Crystal	Functional	Remark	Formation energy [eV/atom]
Si0.43Y0.33Ti0.24OxNy glass (N/(N+O) = 0.31)	ML-r2SCAN	a learned potential made the glass	-2.64
amorphous Sb57Al43 oxynitride with 21% N	ML-r2SCAN	a learned potential made the glass	-1.90
Ge6S23Si10Te61 glass	ML-r2SCAN+D3	a learned potential made the glass	-0.11
Si0.51Sc0.33La0.16OxNy glass (N/(N+O) = 0.19)	ML-r2SCAN	a learned potential made the glass	-2.93
As21S29Te50 glass	ML-r2SCAN+D3	a learned potential made the glass	0.06
Ga35Ge25S9Te31 glass	ML-r2SCAN+D3	a learned potential made the glass	-0.22
Mg0.63Al0.24Ti0.07Si0.06O1.25 glass	ML-r2SCAN	a learned potential made the glass	-2.95
Ge13S72Te15 glass	ML-r2SCAN+D3	a learned potential made the glass	-0.04
amorphous Sb17As9Ge8S46Te20	ML-r2SCAN+D3	a learned potential made the glass	-0.12
Si0.45La0.35Y0.2O1.725 glass	ML-r2SCAN	a learned potential made the glass	-3.42
Ge6S51Se28Si15 glass	ML-r2SCAN+D3	a learned potential made the glass	-0.27
Si0.68Sr0.32O1.68 glass	ML-r2SCAN	a learned potential made the glass	-3.06